## InxGa1−xAs (x = 0.5)–InxGa1−xAs (x = 0.75) heterointerface grown on GaAs0.25Sb0.75(001)
ML-HSE06+SOC results
predicted bandgap of In0.5Ga0.5As: 0.435 eV

## InxGa1−xN (x = 0.1875)–AlxGa1−xN (x = 0.9375) heterointerface grown on GaN(0001)
ML-HSE06+SOC results
predicted bandgap of In0.1875Ga0.8125N: 2.44 eV

## Si0.8125Ge0.1875/Si0.78125Ge0.21875 on Si0.5Ge0.5(001)
ML-HSE06+SOC results
predicted bandgap of Si0.8125Ge0.1875: 0.85 eV

## GaAs1−xPx (x = 0.5)–InxGa1−xP (x = 0.375) heterointerface grown on AlP(001)
ML-HSE06+SOC results
predicted bandgap of GaAs0.5P0.5: 1.91 eV

## InxGa1−xAs (x = 0.3125)–AlxGa1−xAs (x = 0.8125) heterointerface grown on Al0.5625Ga0.4375As(110)
ML-HSE06+SOC results
predicted bandgap of In0.3125Ga0.6875As: 0.90 eV

## MgS–Si1−xGex (x = 0.875) heterointerface grown on Ge(110)
ML-HSE06+SOC results
predicted bandgap of MgS: 4.49 eV

## GaSb/In0.375Al0.625As0.3125Sb0.6875 on GaSb(001)
ML-HSE06+SOC results
predicted bandgap of GaSb: 0.59 eV

## In0.125Al0.875As0.75P0.25/Al0.75Ga0.25As on In0.25Al0.75As(001)
ML-HSE06+SOC results
predicted bandgap of In0.125Al0.875As0.75P0.25: 1.82 eV

## In0.8125Ga0.1875As/In0.125Al0.875Sb on InAs(001)
ML-HSE06+SOC results
predicted bandgap of In0.8125Ga0.1875As: 0.278 eV

## AlxGa1−xAs (x = 0.75)–AlAs1−xPx (x = 0.375) heterointerface grown on GaP(001)
ML-HSE06+SOC results
predicted bandgap of Al0.75Ga0.25As: 1.56 eV

## In0.125Al0.875As0.5625Sb0.4375–In0.125Al0.125Ga0.75As heterointerface grown on InP(001)
ML-HSE06+SOC results
predicted bandgap of In0.125Al0.875As0.5625Sb0.4375: 1.54 eV

## GaAs0.9375P0.0625/Al0.875Ga0.125As on GaAs(001)
ML-HSE06+SOC results
predicted bandgap of GaAs0.9375P0.0625: 1.35 eV